Machine-learning estimates, not calculations

| Compound | Functional | Remark | W<sub>sep</sub> [J/m²] |
|---|---|---|---|
| Hf<sub>3</sub>AlN(001) [Cmcm] covered by Ni<sub>2</sub>B(101) [I4/mcm] | estimated r2SCAN+rVV10 | - | 4.22 |
| Al<sub>4</sub>C<sub>3</sub>(0001) [R-3m] covered by LaSeF(0001) [P6<sub>3</sub>/mmc] | estimated r2SCAN+rVV10 | - | 0.86 |
| InTe(110) [Fm-3m] covered by ScRh<sub>3</sub>(110) [Pm-3m] | estimated r2SCAN+rVV10 | - | 2.6 |
| Pm-3m SmRh(100) on I41/a SrWO4(001) | estimated r2SCAN+rVV10 | this method failed a lab check: work of separation | 1.56 |
| ZnCr<sub>2</sub>O<sub>4</sub>(100) [Fd-3m] covered by GeTe(100) [Fm-3m] | estimated r2SCAN+rVV10 | - | 1.22 |
| CoSi(100) [P2<sub>1</sub>3] covered by Co(100) [Fm-3m] | estimated r2SCAN+rVV10 | - | 3.8 |
| P-6m2 ZrTe(10-11) on I4/mcm Nb5Si3(101) | estimated r2SCAN+rVV10 | - | 3.42 |
| RbSmSe<sub>2</sub>(0001) [R-3m] covered by C(0001) [P6<sub>3</sub>/mmc] | estimated r2SCAN+rVV10 | this method failed a lab check: work of separation | 0.21 |